Estimated by a model fitted to DFT

Compound & Space group & Case & Functional & Remark & Result \\
\hline
diamond cubic elemental silicon & - & Mn-As pair (Mn(i)–As(Si)) & ML-predicted HSE & - & binding energy (positive if they attract) (As_Si(+1) + Mn_i(0) → As_Si–Mn_i(+1)) 0.08 eV \\
monoclinic zirconium oxide & P21/c, #14 & Na-F pair (Na(Zr)–F(O)) & estimated HSE & - & binding energy (positive if they attract) (between neutral defects) 5.76 eV \\
4H-carborundum & - & Cl-vacancy pair (Cl(i)–Va(C)) & surrogate HSE & shallow levels aren't counted & transition level above valence band (0/-1) 2.62 eV \\
hexagonal boron nitride & - & C-As pair (C(N)–As(B)) & surrogate HSE & - & binding energy (positive if they attract) (As_B(+1) + C_N(0) → As_B–C_N(+1)) 3.42 eV \\
diamond (carbon) & - & C-Ga pair (C(i)–Ga(C)) & ML-estimated HSE & shallow levels aren't counted & transition level above valence band (-1/-2) 4.3 eV \\
beta-gallia & C2/m, #12 & vacancy-C pair (Va(Ga)–C(O)) & estimated HSE & - & binding energy (positive if they attract) (C_O(+2) + v_Ga(-3) → C_O–v_Ga(-1)) 3.88 eV \\
wurtzite zinc monoxide & P63mc, #186 & diffusion of interstitial F, charge state +1 & ML-r²SCAN & - & migration barrier 1.39 eV \\
hexagonal lanthanum(III) oxide & P-3m1, #164 & Be-Zr pair (Be(i)–Zr(La)) & surrogate HSE & - & binding energy (positive if they attract) (Zr_La(0) + Be_i(0) → Zr_La–Be_i(0)) 0.44 eV \\
Sc2O3 & Ia-3 & W migration by the vacancy mechanism, bixbyite, on Sc's site, paired with a vacancy of Sc, charge -2 & ML-estimated r²SCAN & - & migration barrier 3.05 eV \\
TiSi2 & Fddd & S migration by the vacancy mechanism, C54, on Ti's site, paired with a vacancy of Ti & ML-estimated r²SCAN & - & migration barrier 4.05 eV \\
zinc-blende boron monoarsenide & F-43m, #216 & B-vacancy-assisted migration of B-site Hf, charge state +1 & ML-r²SCAN & - & migration barrier 3.82 eV \\
quartz (silicon(IV) oxide) & P3221, #154 & Be-S pair (Be(i)–S(O)) & estimated HSE & - & binding energy (positive if they attract) (S_O(0) + Be_i(+2) → S_O–Be_i(+2)) 0.11 eV \\
diamond-cubic germanium & Fd-3m, #227 & Ge-vacancy-assisted migration of Ge-site Lu, charge state -1 & estimated r²SCAN & - & migration barrier 1.92 eV \\
2H-MoS2 & P63/mmc & Li on Mo's site next to Mn on Mo's site & ML-predicted HSE & - & binding energy (positive if they attract) (Li_Mo(-2) + Mn_Mo(0) → Li_Mo–Mn_Mo(-2)) 0.92 eV \\
HfZrO4 (hafnium zirconate) & Pc, #7 & La-Cd pair (La(Hf)–Cd(Zr)), alloy in an ordered configuration & surrogate HSE & - & binding energy (positive if they attract) (Fermi level at mid-gap) -0.13 eV \\
wurtzite aluminium nitride & P63mc, #186 & diffusion of interstitial Si, charge state +2 & surrogate HSE & - & migration barrier 1.27 eV \\